Estimated by a model fitted to DFT

## film of Pnma Pt2Ge3(100) on P-3m1 PdTe2(0001)
ML-r²SCAN+rVV10 results
work of separation: 1.55 J m-2

## P-31m Ta2N(11-2-1) on P42/mnm CrO2(100)
ML-r²SCAN+rVV10 results
work of separation: 3.49 J m-2

## film of P4_2/nmc HfO2(100) on Fd-3m C(100)
ML-r²SCAN+rVV10 results
work of separation: 1.37 J m-2

## P-1 HfZrO4(001) [baddeleyite (001)] on I41/a CaMoO4(001)
ML-r²SCAN+rVV10 results
work of separation: 2.27 J m-2

## film of P-3m1 AgScSe2(0001) on F-43m InSb(100)
ML-r²SCAN+rVV10 results
work of separation: 1.13 J m-2

## film of I4/mcm Zr2Si(101) on Pnma Ir2Si(001)
ML-r²SCAN+rVV10 results
work of separation: 4.96 J m-2

## P63/mmc Ti(10-10) on P63/mmc Sc2O2S(0001)
ML-r²SCAN+rVV10 results
remark: this method failed a lab check: work of separation
work of separation: 2.04 J m-2

## film of P-6m2 ZrTe(10-11) on F-43m InP(110)
ML-r²SCAN+rVV10 results
remark: this method failed a lab check: work of separation
work of separation: 1.71 J m-2

## R-3m RbTbS2(10-14) on I41/amd CaCrO4(101)
ML-r²SCAN+rVV10 results
work of separation: 0.62 J m-2

## Ta2C(0001) (anti-CdI2 type) covered by Sn(100)
ML-r²SCAN+rVV10 results
remark: this method has passed no lab check, and failed one on pairs that react
work of separation: 3.23 J m-2

## I41/amd TiO2(101) on P2/c GdTaO4(001)
ML-r²SCAN+rVV10 results
work of separation: 1.22 J m-2

## Cmc21 WP2(021) on Pnma NiSi(111)
ML-r²SCAN+rVV10 results
work of separation: 2.51 J m-2

## film of Fm-3m CaF2(110) on P2_1/c Ca3WO6(001)
ML-r²SCAN+rVV10 results
work of separation: 1.12 J m-2

## P4/nmm SrHBr(001) on I4mm Pb2ZrTiO6(110) [perovskite (100)]
ML-r²SCAN+rVV10 results
work of separation: 0.5 J m-2

## film of I4/mcm TiSb2(101) on I-42d AgAlSe2(110)
ML-r²SCAN+rVV10 results
remark: this method failed a lab check: work of separation
work of separation: 0.97 J m-2

## film of I4/mmm WSi2(001) on P6_3/mmc Hf(10-11)
ML-r²SCAN+rVV10 results
work of separation: 4.41 J m-2